- hexagonal Ta₇Ti₁₃In₉C₁₀ in P-6m2: ML-r2SCAN predicted band gap 0.00 eV
- monoclinic CaHg₂TcF₈ in P2/m: ML-r2SCAN electron effective mass 0.88 electron masses
- Rh (111)/Al₂O₃ (01−12) (corundum structure): ML-r²SCAN+rVV10 with HSE06 band edges electron barrier 4.49 eV
- triclinic K₂P₇I₁₁ in P1: ML-r²SCAN and r²SCAN+rVV10 electronic permittivity 4.68